Estimates from a network trained on simulations for materials that may not exist:

With ML-r2SCAN with HSE06's shift, we obtain for glassy 95Nb₂O₅–5Ta₂O₅ (mol%) (remark: a learned potential made the glass; this method failed a lab check) a predicted Tauc optical gap of 4.1 eV.
Calculations on amorphous Ge15Te78S7 with ML-r2SCAN with HSE06's shift (remark: a learned potential made the glass; this method failed a lab check) yield a predicted Tauc optical gap of 0.6 eV.
With ML-r2SCAN with HSE06's shift, we obtain for amorphous Ti16Sb15Se69 (remark: a learned potential made the glass; this method failed a lab check) a predicted Tauc optical gap of 1.4 eV.
Calculations on glassy 84.4WO₃–15.6Nb₂O₅ (mol%) with ML-r2SCAN with HSE06's shift (remark: a learned potential made the glass; this method failed a lab check) yield a predicted Tauc optical gap of 4.0 eV.
Calculations on glassy As₄₄Se₄₃Te₁₃ with ML-r2SCAN with HSE06's shift (remark: a learned potential made the glass; this method failed a lab check) yield a predicted Tauc optical gap of 1.2 eV.
Calculations on amorphous Sb25Se71Te4 with ML-r2SCAN with HSE06's shift (remark: a learned potential made the glass; this method failed a lab check) yield a predicted Tauc optical gap of 1.1 eV.
With ML-r2SCAN with HSE06's shift, we obtain for glassy 55SiO₂–45ZnO (mol%) (remark: a learned potential made the glass; this method failed a lab check) a predicted Tauc optical gap of 4.3 eV.
With ML-r2SCAN with HSE06's shift, we obtain for glassy 90.6HfO₂–4.2Nb₂O₅–5.2MgO (mol%) (remark: a learned potential made the glass; this method failed a lab check) a predicted Tauc optical gap of 4.6 eV.
Calculations on glassy 64Al₂O₃–36Na₂O (mol%) with ML-r2SCAN with HSE06's shift (remark: a learned potential made the glass; this method failed a lab check) yield a predicted Tauc optical gap of 4.9 eV.
Calculations on glassy Al₀.₅₁Hf₀.₄₉O₀.₆₉₈N₀.₆₉₈ with ML-r2SCAN with HSE06's shift (remark: a learned potential made the glass; this method failed a lab check) yield a predicted Tauc optical gap of 3.7 eV.
Calculations on glassy LaO₀.₃₉₆N₀.₇₃₆ with ML-r2SCAN with HSE06's shift (remark: a learned potential made the glass; this method failed a lab check) yield a predicted Tauc optical gap of 2.5 eV.
With ML-r2SCAN with HSE06's shift, we obtain for amorphous Ni77C23 oxide (remark: a learned potential made the glass; this method failed a lab check) a predicted Tauc optical gap of 4.4 eV.
Calculations on glassy Ge₃₆Si₈S₃₃Se₂₃ with ML-r2SCAN with HSE06's shift (remark: a learned potential made the glass; this method failed a lab check) yield a predicted Tauc optical gap of 1.4 eV.
Calculations on glassy As₂₇Sb₅Te₅₃Sn₁₅ with ML-r2SCAN with HSE06's shift (remark: a learned potential made the glass; this method failed a lab check) yield a predicted Tauc optical gap of 0.4 eV.
Calculations on amorphous Ge44Te21S26Se9 with ML-r2SCAN with HSE06's shift (remark: a learned potential made the glass; this method failed a lab check) yield a predicted Tauc optical gap of 0.8 eV.
With ML-r2SCAN with HSE06's shift, we obtain for glassy La₅₅Se₁₄S₂₀Te₁₁ (remark: a learned potential made the glass; this method failed a lab check) a predicted Tauc optical gap of 2.5 eV.
Calculations on glassy 65.3Nb₂O₅–21.5BaO–13.2SiO₂ (mol%) with ML-r2SCAN with HSE06's shift (remark: a learned potential made the glass; this method failed a lab check) yield a predicted Tauc optical gap of 4.3 eV.
With ML-r2SCAN with HSE06's shift, we obtain for glassy Sb₁₃Se₄₆Te₄₁ (remark: a learned potential made the glass; this method failed a lab check) a predicted Tauc optical gap of 0.7 eV.
Calculations on glassy 83TeO₂–9WO₃–8HfO₂ (mol%) with ML-r2SCAN with HSE06's shift (remark: a learned potential made the glass; this method failed a lab check) yield a predicted Tauc optical gap of 3.6 eV.
With ML-r2SCAN with HSE06's shift, we obtain for glassy As₂₆In₈Sb₁₂Te₅₄ (remark: a learned potential made the glass; this method failed a lab check) a predicted Tauc optical gap of 0.7 eV.
With ML-r2SCAN with HSE06's shift, we obtain for glassy Te₅₂Ge₁₂Se₃₆ (remark: a learned potential made the glass; this method failed a lab check) a predicted Tauc optical gap of 0.8 eV.
Calculations on glassy 36.1Lu₂O₃–63.9TiO₂ (mol%) with ML-r2SCAN with HSE06's shift (remark: a learned potential made the glass; this method failed a lab check) yield a predicted Tauc optical gap of 4.3 eV.
Calculations on amorphous Ta64Hf27Nb9 oxide with ML-r2SCAN with HSE06's shift (remark: a learned potential made the glass; this method failed a lab check) yield a predicted Tauc optical gap of 4.6 eV.
Calculations on amorphous Si61Ge39 oxynitride with 43% N with ML-r2SCAN with HSE06's shift (remark: a learned potential made the glass; this method failed a lab check) yield a predicted Tauc optical gap of 4.2 eV.
Calculations on amorphous Hf60Ti22Ta11Si7 oxide with ML-r2SCAN with HSE06's shift (remark: a learned potential made the glass; this method failed a lab check) yield a predicted Tauc optical gap of 4.4 eV.
With ML-r2SCAN with HSE06's shift, we obtain for amorphous Al42Ba30Si28 oxynitride with 16% N (remark: a learned potential made the glass; this method failed a lab check) a predicted Tauc optical gap of 4.8 eV.
With ML-r2SCAN with HSE06's shift, we obtain for glassy Ge₄₂Ga₂₀Se₃₈ (remark: a learned potential made the glass; this method failed a lab check) a predicted Tauc optical gap of 0.8 eV.
Calculations on glassy 46In₂O₃–36.5SnO₂–17.5WO₃ (mol%) with ML-r2SCAN with HSE06's shift (remark: a learned potential made the glass; this method failed a lab check) yield a predicted Tauc optical gap of 2.9 eV.
With ML-r2SCAN with HSE06's shift, we obtain for glassy Sb₁₉As₅₂P₂₁Te₈ (remark: a learned potential made the glass; this method failed a lab check) a predicted Tauc optical gap of 0.5 eV.
Calculations on glassy 70.3SiO₂–19.8HfO₂–7.7Al₂O₃–2.2Nb₂O₅ (mol%) with ML-r2SCAN with HSE06's shift (remark: a learned potential made the glass; this method failed a lab check) yield a predicted Tauc optical gap of 5.1 eV.
With ML-r2SCAN with HSE06's shift, we obtain for glassy Ge₂₁In₁₉Se₆₀ (remark: a learned potential made the glass; this method failed a lab check) a predicted Tauc optical gap of 1.4 eV.
Calculations on glassy 46.6SiO₂–20.5Ta₂O₅–16.4Na₂O–16.4BaO (mol%) with ML-r2SCAN with HSE06's shift (remark: a learned potential made the glass; this method failed a lab check) yield a predicted Tauc optical gap of 5.2 eV.